Estimated by a model fitted to DFT

Q: What does estimated r²SCAN+rVV10 give for I41/amd YSi2(103) on Pm-3m MgAg(100)?
A: The work of separation is 1.72 J m⁻².

Q: What does estimated r²SCAN+rVV10 give for a film of Pm-3m UO3(100) on I-42d AgAlS2(101)?
A: The work of separation is 0.97 J m⁻².

Task: estimate the estimated r²SCAN+rVV10 result for a film of P6_3/mmc C(0001) on I4/mcm Ni2B(101).
Answer: work of separation 0.62 J m⁻²

Task: estimate the estimated r²SCAN+rVV10 result for a film of Pbca HfO2(011) on Pna2_1 CdP2(100).
Answer: work of separation 1.12 J m⁻²

Task: estimate the estimated r²SCAN+rVV10 result for Zr(0001) bonded to YB6(111) (remark: this method has passed no lab check, and failed one on pairs that react).
Answer: work of separation 3.3 J m⁻²

Task: estimate the estimated r²SCAN+rVV10 result for a film of Fm-3m Pt(111) on P-6m2 NbN(10-10).
Answer: work of separation 2.84 J m⁻²

Task: estimate the estimated r²SCAN+rVV10 result for a film of Pm-3m ThRh3(100) on Pm-3m VRh3(100).
Answer: work of separation 5.58 J m⁻²

Q: What does estimated r²SCAN+rVV10 give for a film of P6_3/mmc Ti(0001) on Fm-3m HfB12(100)?
A: The work of separation is 6.05 J m⁻².

Q: What does estimated r²SCAN+rVV10 give for P4/mbm Nb3Si2(111) on C2/m Pt3Si(11-1)?
A: The work of separation is 4.23 J m⁻².

Task: estimate the estimated r²SCAN+rVV10 result for AgMg(110) on MoSi2(101) (molybdenum disilicide structure) (remark: this method has passed no lab check, and failed one on pairs that react).
Answer: work of separation 2.24 J m⁻²

Task: estimate the estimated r²SCAN+rVV10 result for a film of P6/mmm TiB2(10-12) on Im-3m Nb(110).
Answer: work of separation 5.07 J m⁻²

Task: estimate the estimated r²SCAN+rVV10 result for a film of Pm-3m PaIr3(111) on P6_3/mmc WSe2(0001) (remark: this method failed a lab check: work of separation).
Answer: work of separation 1.24 J m⁻²

Q: What does estimated r²SCAN+rVV10 give for I4/mmm NbPd3(101) on I4/mmm Gd2BiO2(103)?
A: The work of separation is 2.78 J m⁻².

Task: estimate the estimated r²SCAN+rVV10 result for a film of R-3m TlErS2(0001) on I4/mmm La2O2Te(101).
Answer: work of separation 0.63 J m⁻²

Task: estimate the estimated r²SCAN+rVV10 result for a film of Fd-3m TiW(100) [bcc (100)] on C2/c LuNbO4(110) (remark: this method failed a lab check: work of separation).
Answer: work of separation 1.77 J m⁻²

Task: estimate the estimated r²SCAN+rVV10 result for Fm-3m CsF(110) on Imma Zn2SnO4(001) [spinel (100)].
Answer: work of separation 1.28 J m⁻²

Q: What does estimated r²SCAN+rVV10 give for a film of Cmcm V2B3(111) on Cmcm ZrSi(001)?
A: The work of separation is 2.93 J m⁻².

Task: estimate the estimated r²SCAN+rVV10 result for Pm-3m YAg(110) on Ia-3 In2O3(110) (remark: this method failed a lab check: work of separation).
Answer: work of separation 3.32 J m⁻²

Task: estimate the estimated r²SCAN+rVV10 result for Cmcm HfSi2(010) on C2/m NbAs2(20-1).
Answer: work of separation 2.78 J m⁻²

Q: What does estimated r²SCAN+rVV10 give for Fm-3m HfC(100) on Pnna GeAsSe(001) (remark: this method failed a lab check: work of separation)?
A: The work of separation is 0.52 J m⁻².

Q: What does estimated r²SCAN+rVV10 give for Sc(0001) bonded to CaMoO4(112) (remark: this method failed a lab check: a work of adhesion's change between two substrates)?
A: The work of separation is 2.9 J m⁻².

Q: What does estimated r²SCAN+rVV10 give for P21/c BaO2H2(001) on Cmcm La3TaO7(110)?
A: The work of separation is 1.3 J m⁻².

Task: estimate the estimated r²SCAN+rVV10 result for Pm-3m TbMg(111) on P6222 NbSi2(0001).
Answer: work of separation 2.59 J m⁻²

Q: What does estimated r²SCAN+rVV10 give for I4/mmm TiGa3(001) on I4/mmm Dy2O2Te(103) (remark: this method failed a lab check: work of separation)?
A: The work of separation is 1.3 J m⁻².

Task: estimate the estimated r²SCAN+rVV10 result for a film of Fd-3m PrMg2(100) on Pm-3m CoAl(100).
Answer: work of separation 3.79 J m⁻²

Task: estimate the estimated r²SCAN+rVV10 result for a film of R-3m Ti8C5(01-12) on I4/mmm SrGa4(112).
Answer: work of separation 2.44 J m⁻²

Task: estimate the estimated r²SCAN+rVV10 result for a film of Fdd2 Y3Ge5(001) on P4/nmm LaOF(001) (remark: this method failed a lab check: work of separation).
Answer: work of separation 1.29 J m⁻²

Task: estimate the estimated r²SCAN+rVV10 result for a film of Fm-3m Pb(111) on I4/mmm WSi2(101).
Answer: work of separation 1.58 J m⁻²

Task: estimate the estimated r²SCAN+rVV10 result for a film of Fm-3m Ca(111) on Fm-3m ZrB12(111).
Answer: work of separation 3.39 J m⁻²

Q: What does estimated r²SCAN+rVV10 give for Mo(110) bonded to Si-terminated RuSi(111) (remark: this method has passed no lab check, and failed one on pairs that react)?
A: The work of separation is 4.26 J m⁻².

Task: estimate the estimated r²SCAN+rVV10 result for a film of P6_3/mmc Re(10-10) on F-43m GaAs(111)A (remark: this method failed a lab check: work of separation).
Answer: work of separation 2.63 J m⁻²

Task: estimate the estimated r²SCAN+rVV10 result for a film of Pm-3m LaZn(110) on Fd-3m LaNi2(111).
Answer: work of separation 1.85 J m⁻²